# A fitted model's guesses for possibly hypothetical materials

## CuVO₃F (P-1)
ML-r²SCAN and HSE06 results
static dielectric constant: 17.3

## Ba₂Bi₂O₂Te₃ (C2/m)
ML-r²SCAN and r²SCAN+rVV10 results
static dielectric constant: 39.4

## B₄S₂O₉ (C2/c)
ML-r²SCAN+U and HSE06 results
static dielectric constant: 4.26

## CdBeSe₂ (I-42d)
ML-r2SCAN results
static dielectric constant: 9.4